Calculated results with some random noise added

β-trisilicon tetranitride (P63/m), diffusion of interstitial Na, +1 charge state / approximate HSE06 / migration energy along [0 0 1]: 0 eV
hexagonal lanthanum sesquioxide (P-3m1), diffusion of interstitial Si, neutral / approximate r2SCAN / migration barrier in the (0 0 1) plane: 1.21 eV
diamond-cubic carbon (Fd-3m), diffusion of interstitial Ar, neutral / approximate r2SCAN (remark: At the highest saddle the closed shell isn't the lowest electronic state) / migration barrier in all three dimensions: 3.44 eV
zincblende gallium monoarsenide (F-43m), Ga-vacancy-assisted migration of Ga-site Ca, -4 charge state / approximate r2SCAN (remark: The guest and the vacancy have formal charges of one sign, so they may repel, and be kept together only by the definition; The r2SCAN search in 216 sites also met a path whose top is at only about 1.9 eV; The lowest form's or the saddle's largest moves, in the smaller cell and then in HSE06, add up to over 0.8 Å, so HSE06's value is less sure) / migration barrier in all three dimensions: 2.21 eV